Within ML-r2SCAN, BiRu2O7 (I212121) is found to have an isochoric specific heat at 298 K of 0.359 J/(g K).
Within ML-r2SCAN, WV (Cmmm) is found to have an isochoric specific heat at 298 K of 0.196 J/(g K).
InSbSe (P-3m1) was studied in ML-r2SCAN+rVV10, where its isochoric specific heat at 298 K equals 0.229 J/(g K).
MgSrCaAs2 (Cmc21) was studied in ML-r2SCAN+rVV10, where its isochoric specific heat at 298 K equals 0.389 J/(g K).
MgZnMoO4 (Imma) was studied in ML-r2SCAN+U, where its isochoric specific heat at 298 K equals 0.527 J/(g K).
VTi7N8 (P63mc) was studied in ML-r2SCAN, where its isochoric specific heat at 298 K equals 0.577 J/(g K).
BaS2O6F2 (P-3m1) was studied in ML-r2SCAN, where its isochoric specific heat at 298 K equals 0.555 J/(g K).
Mg4InLiSe8 (Pnma) was studied in ML-r2SCAN, where its isochoric specific heat at 298 K equals 0.389 J/(g K).